Q: What does ML-r2SCAN give for the (201) surface of melilite-type Ca₂Al₂GeO₇?
A: The valence band maximum below the vacuum level is 6.09 eV.

Task: estimate the ML-r²SCAN+U result for the (105) surface of NaPuMo₂O₈ (I-4).
Answer: valence band maximum below the vacuum level 5.33 eV

Task: estimate the ML-r2SCAN result for the (100) surface of AgCuF₅ (C2/c).
Answer: valence band maximum below the vacuum level 8.50 eV

Task: estimate the ML-r²SCAN+rVV10 result for the (010) surface of caesium pertechnetate (Pbcn).
Answer: valence band maximum below the vacuum level 7.64 eV

Task: estimate the ML-r²SCAN+rVV10 result for the (100) surface of Cs2Rb2Ti2In6S13 (P21/c).
Answer: valence band maximum below the vacuum level 3.59 eV

Task: estimate the ML-r²SCAN+rVV10 result for the (010) surface of BaNdO₂Cl (Cmcm) (remark: 4f levels left out).
Answer: valence band maximum below the vacuum level 5.85 eV

Task: estimate the ML-r²SCAN+rVV10 result for the (010) surface of (HfO₂)(SO₂F₂) (Cmm2).
Answer: valence band maximum below the vacuum level 8.76 eV

Task: estimate the ML-r²SCAN+rVV10 result for the (100) surface of Cs₃SbSe₃ (P2₁3).
Answer: valence band maximum below the vacuum level 3.77 eV

Q: What does ML-r2SCAN give for the (100) surface of Ba₄P₆N₁₂S (I-43m)?
A: The valence band maximum below the vacuum level is 4.12 eV.

Q: What does ML-r2SCAN give for the (100) surface of copper indium disulfide (I-42d)?
A: The valence band maximum below the vacuum level is 5.07 eV.

Task: estimate the ML-r2SCAN result for the (010) surface of YGa₂P₃ (Cc).
Answer: valence band maximum below the vacuum level 4.81 eV

Task: estimate the ML-r²SCAN+rVV10 result for the (20-1) surface of Zn₃In₂Te₆ (C2).
Answer: valence band maximum below the vacuum level 5.33 eV

Q: What does ML-r²SCAN+U+rVV10 give for the (10-1) surface of Ca₂CuO₂(O₂) (P-1)?
A: The valence band maximum below the vacuum level is 5.19 eV.

Task: estimate the ML-r2SCAN result for the (114) surface of Ca2MgN2 (I4/mmm).
Answer: valence band maximum below the vacuum level 2.82 eV

Q: What does ML-r²SCAN+rVV10 give for the (010) surface of Li2MnSnTe4 (Pmn21)?
A: The valence band maximum below the vacuum level is 5.45 eV.

Q: What does ML-r2SCAN give for the (102) surface of MgAs2O5 (P-1)?
A: The valence band maximum below the vacuum level is 6.88 eV.